Surrogate-model predictions

NdHg(111) on top of rhombohedral Al2O3(0001) by ML-predicted r2SCAN+rVV10 (remark: this method failed a lab check: work of separation) -> W_sep 1.82 J m-2
AlGaAs2(001) [zincblende (100)] on top of CaZrO3(010) by ML-predicted r2SCAN+rVV10 -> W_sep 1.31 J m-2
RuSi(100) on top of TiS3(10-1) by ML-predicted r2SCAN+rVV10 -> W_sep 1.56 J m-2
MoSi2(110)–Re(0001) interface by ML-predicted r2SCAN+rVV10 (remark: this method has passed no lab check, and failed one on pairs that react) -> W_sep 4.69 J m-2
Ru(10-11) on top of LaMg3(111) by ML-predicted r2SCAN+rVV10 -> W_sep 3.6 J m-2
HfMo2(110) on top of RbLaS2(10-14) by ML-predicted r2SCAN+rVV10 (remark: this method failed a lab check: work of separation) -> W_sep 1.6 J m-2
P-4m2 Si3Ge(110) [diamond structure (100)] on Fm-3m YN(100) by ML-predicted r2SCAN+rVV10 -> W_sep 1.87 J m-2
YGe(001) on top of t-HfO2(100) by ML-predicted r2SCAN+rVV10 (remark: this method failed a lab check: work of separation) -> W_sep 1.8 J m-2
Pm-3m SrTiO3(100) on Pnma Ba3GeO(010) by ML-predicted r2SCAN+rVV10 -> W_sep 1.64 J m-2
I4/mmm MoSi2(101) on Fm-3m VN(100) by ML-predicted r2SCAN+rVV10 -> W_sep 1.79 J m-2
Y3TaO7(110) on top of CaMg2As2(0001) by ML-predicted r2SCAN+rVV10 -> W_sep 1.11 J m-2
Cmcm ZrSi2(001) on Fm-3m Co(111) by ML-predicted r2SCAN+rVV10 -> W_sep 3.64 J m-2
Zn(10-10) on top of Hf2Si(001) by ML-predicted r2SCAN+rVV10 -> W_sep 3.45 J m-2
Zr3AlN(021) on top of hexagonal NbN(10-10) by ML-predicted r2SCAN+rVV10 -> W_sep 3.83 J m-2
HfIr3(100) on top of ScAuSn(100) by ML-predicted r2SCAN+rVV10 (remark: this method failed a lab check: work of separation) -> W_sep 4.16 J m-2
Pnma TiB(210) on P6/mmm NbB2(10-11) by ML-predicted r2SCAN+rVV10 -> W_sep 3.79 J m-2